{"compound": "TiTa2S6", "space_group": "C2/m, monoclinic", "method": "ML-r2SCAN+rVV10", "elastic shear modulus [GPa]": 29.3}
{"compound": "BaZr3Pt2N", "space_group": "P4/mmm, tetragonal", "method": "ML-r2SCAN meta-GGA", "bulk modulus [GPa]": 111}
{"compound": "Ti2GeO6", "space_group": "Pmma", "system": "(001) surface", "method": "ML-RPBE", "ΔE_H (RPBE) [eV]": 0.23}
{"compound": "RbBi3HfZrO9", "space_group": "P21/m, monoclinic", "method": "ML-DFT (PBEsol)", "bulk modulus [GPa]": 53}
{"compound": "MnZr7O16", "space_group": "P3121, trigonal", "method": "ML-r2SCAN meta-GGA", "elastic shear modulus [GPa]": 82}
{"compound": "ScHfBi", "space_group": "Pmmn, orthorhombic", "method": "ML-r2SCAN meta-GGA", "bulk modulus [GPa]": 78}
{"compound": "SmGa4Co3Te10Au4(01-1) slab", "space_group": "P1, triclinic", "method": "ML-r2SCAN+rVV10", "WF [eV]": 4.86}
{"compound": "CaPd2F8", "space_group": "C2/m, monoclinic", "system": "neutral missing palladium atom (VPd), Pd-rich", "method": "ML-r2SCAN meta-GGA", "formation enthalpy [eV]": 5.45}